Surrogate-model predictions for real and hypothetical materials (not first-principles results).

With ML-r2SCAN+rVV10 with HSE06 band edges, we obtain for the 1L-ZrS3/arsenic(01-12) interface (remark: this method failed a lab check) a barrier height ΦBn of 0.16 eV.
With ML-r2SCAN+rVV10 with HSE06 band edges, we obtain for the 1L-PtSe2/gold(111) interface (remark: this method failed a lab check) a barrier height ΦBn of 0.80 eV.
With ML-r2SCAN+rVV10 with HSE06 band edges, we obtain for monolayer SnS2 on Cu3Au(111) (remark: this method failed a lab check) a barrier height ΦBn of 0.18 eV.
With ML-r2SCAN+rVV10 with HSE06 band edges, we obtain for the 1L-MoSSe (S side down)/nickel ditelluride interface (remark: this method failed a lab check) a barrier height ΦBn of 0.40 eV.